Machine-learning estimates, not calculations

B-terminated TiB2(0001)–Mg(0001) interface
functional: estimated r²SCAN+rVV10
remark: this method has passed no lab check, and failed one on pairs that react
work of separation: 3.72 J/m²